Machine-learning estimates, not calculations

Within estimated r2SCAN+rVV10, hexagonal Ti2GaC(0001)/hexagonal Zr5Si3(0001) is found to have a work of separation W_sep of 4.1 J/m^2.
Within estimated r2SCAN+rVV10, hexagonal Ta2GaC(0001)/α-Al(110) is found to have a work of separation W_sep of 3.81 J/m^2.